Machine-learning estimates, not calculations

surrogate r²SCAN+rVV10 gives Ti2GaN (0001)/K2Te (111) (remark: this method failed a lab check: work of separation) a work of separation of 1.02 J/m2.
surrogate r²SCAN+rVV10 predicts that I4/mmm HfH2(101) on C2/m Hf2Te(100) has a work of separation of 1.67 J/m2.